1. BeSiSbP(31-2) slab in Cc, no. 9, from the bulk band edges: ML-hybrid DFT (HSE06) ionization energy 5.29 eV
2. Zn2Cd2MgS5(116) slab in I-4m2, no. 119, from the bulk band edges: ML-hybrid DFT (HSE06) ionization energy 6.72 eV
3. K2PdCl4 in P4/mmm, (110) surface, from the bulk band edges: ML-hybrid DFT (HSE06) ionization energy 5.72 eV
4. Ta6BaO16(01-15) slab in R-3m, no. 166, from the bulk band edges: ML-hybrid DFT (HSE06) ionization energy 8.22 eV
5. ZrSe2O6(010) slab in P2_1/c, no. 14, from the bulk band edges: ML-DFT (r2SCAN) ionization energy 7.82 eV
6. ZrRhBi in F-43m, (110) surface, from the bulk band edges: ML-hybrid DFT (HSE06) ionization energy 4.20 eV
7. K2LiRuF6 in I4/mmm, (105) surface, from the bulk band edges: ML-hybrid DFT (HSE06) ionization energy 6.28 eV
8. Be4BaO5(100) slab in C2/m, no. 12, from the bulk band edges: ML-DFT (r2SCAN) ionization energy 4.84 eV